Machine-learning estimates, not calculations

We ran surrogate r2SCAN+rVV10 on the TiSi₂ (001) [Cmcm]/monoclinic Ti₈Se₃ (201̄) interface and found that its interfacial work of separation is 3.64 J m⁻².
When Mo (110)/GaPO₄ (011̄2) is calculated with surrogate r2SCAN+rVV10 (remark: this method failed a lab check: a work of adhesion's change between two substrates), the interfacial work of separation is 1.77 J m⁻².
When the cubic Fe (110)/hexagonal PtSn (101̄1) interface is calculated with surrogate r2SCAN+rVV10, the interfacial work of separation is 3.21 J m⁻².
We ran surrogate r2SCAN+rVV10 on the cubic Ir₂P (110)/orthorhombic MoO₃ (100) interface (remark: this method failed a lab check: work of separation) and found that its interfacial work of separation is 0.99 J m⁻².
We ran surrogate r2SCAN+rVV10 on the tetragonal Nb₅Se₄ (100)/hexagonal Ti₃Se₄ (101̄0) interface and found that its interfacial work of separation is 1.52 J m⁻².
We ran surrogate r2SCAN+rVV10 on Al (111)/Li₃PO₄ (110) (remark: this method failed a lab check: a work of adhesion's change between two substrates) and found that its interfacial work of separation is 0.55 J m⁻².
When P63/mmc Ti3Al(0001) on R-3m B13C2(0001) is calculated with surrogate r2SCAN+rVV10, the interfacial work of separation is 5.24 J m⁻².
We ran surrogate r2SCAN+rVV10 on the cubic Mo₃Al₂C (100)/tetragonal Bi₂MgO₆ (100) interface (remark: this method failed a lab check: work of separation) and found that its interfacial work of separation is 4.77 J m⁻².
When Pm-3m SmRh(110) on I4/mmm TiAl3(112) is calculated with surrogate r2SCAN+rVV10, the interfacial work of separation is 2.9 J m⁻².
We ran surrogate r2SCAN+rVV10 on the orthorhombic Cu₃Sn (021)/hexagonal HfB₂ (101̄1) interface and found that its interfacial work of separation is 2.84 J m⁻².
When the orthorhombic CuSe₂ (101)/orthorhombic FeAl₃Si₂ (001) interface is calculated with surrogate r2SCAN+rVV10, the interfacial work of separation is 2.49 J m⁻².
We ran surrogate r2SCAN+rVV10 on the cubic HoMg (100)/cubic ZnS (110) interface (remark: this method failed a lab check: work of separation) and found that its interfacial work of separation is 2.12 J m⁻².
When the tetragonal PbClF (001)/cubic GaAs (110) interface is calculated with surrogate r2SCAN+rVV10, the interfacial work of separation is 0.23 J m⁻².
We ran surrogate r2SCAN+rVV10 on the trigonal Zr₅Te₆ (112̄0)/trigonal La₂O₂S (0001) interface (remark: this method failed a lab check: work of separation) and found that its interfacial work of separation is 1.32 J m⁻².
When Ag (111)/Sn-terminated Ti₂SnC (0001) is calculated with surrogate r2SCAN+rVV10 (remark: this method has passed no lab check, and failed one on pairs that react), the interfacial work of separation is 1.77 J m⁻².
We ran surrogate r2SCAN+rVV10 on the cubic Nb (110)/orthorhombic Ca₂Ge (001) interface (remark: this method failed a lab check: work of separation) and found that its interfacial work of separation is 1.84 J m⁻².